Neural-network predictions (not first-principles results).

According to ML-r2SCAN meta-GGA, ordered Cs₂K₀.₅Li₀.₅GaF₆ (R3̄m) (T = 300 K) has a heat-capacity-weighted relative anharmonic linewidth (% of phonon frequency) of 6.7.

At the ML-r2SCAN meta-GGA level, Ba3GaAs3 (Pnma) (at 300 K) shows a heat-capacity-weighted relative anharmonic linewidth (% of phonon frequency) of 2.0.

At the ML-r2SCAN meta-GGA level, Ca₈Sc₄Ga₄Se₅O₁₅ (C2/c) (T = 300 K) shows a heat-capacity-weighted relative anharmonic linewidth (% of phonon frequency) of 2.4.

According to ML-r2SCAN meta-GGA, LiAlTiO₄ (Imma) (T = 300 K) has a heat-capacity-weighted relative anharmonic linewidth (% of phonon frequency) of 3.5.

At the ML-r2SCAN+rVV10 level, Cs₆CaTe₄ (P6₃mc) (T = 300 K) shows a heat-capacity-weighted relative anharmonic linewidth (% of phonon frequency) of 4.3.

According to ML-r2SCAN+rVV10, HfTl₈Te₅Se₆ (P2₁) (T = 300 K) has a heat-capacity-weighted relative anharmonic linewidth (% of phonon frequency) of 7.6.

At the ML-r2SCAN meta-GGA level, NaBC₄O₈ (Cmcm) (T = 300 K) shows a heat-capacity-weighted relative anharmonic linewidth (% of phonon frequency) of 4.8.

According to ML-r2SCAN+U, Sc7Al8GaF48 (Cmc21) (at 300 K) has a heat-capacity-weighted relative anharmonic linewidth (% of phonon frequency) of 3.6.

According to ML-r2SCAN+rVV10, Cd₄MnSe₅ (I4̄) (T = 300 K) has a heat-capacity-weighted relative anharmonic linewidth (% of phonon frequency) of 2.0.

At the ML-r2SCAN+U level, Lu2(SO4)3 (R-3) (at 300 K) shows a heat-capacity-weighted relative anharmonic linewidth (% of phonon frequency) of 6.3.

At the ML-r2SCAN+rVV10 level, YPTe₂Mg₂ (P1̄) (T = 300 K) shows a heat-capacity-weighted relative anharmonic linewidth (% of phonon frequency) of 2.0.

According to ML-r2SCAN meta-GGA, CdSc₂S₄ thiospinel (T = 300 K) has a heat-capacity-weighted relative anharmonic linewidth (% of phonon frequency) of 1.5.

According to ML-r2SCAN+U, AlCrF₆ (R3̄) (T = 300 K) has a heat-capacity-weighted relative anharmonic linewidth (% of phonon frequency) of 1.3.

According to ML-r2SCAN meta-GGA, La₄Ga₃B₃O₁₅ (P2₁) (T = 300 K) has a heat-capacity-weighted relative anharmonic linewidth (% of phonon frequency) of 3.2.

At the ML-r2SCAN+U level, CaNi2Cl6 (R3m) (at 300 K) shows a heat-capacity-weighted relative anharmonic linewidth (% of phonon frequency) of 2.6.

According to ML-r2SCAN meta-GGA, MgBeNF (R3̄m) (T = 300 K) has a heat-capacity-weighted relative anharmonic linewidth (% of phonon frequency) of 1.6.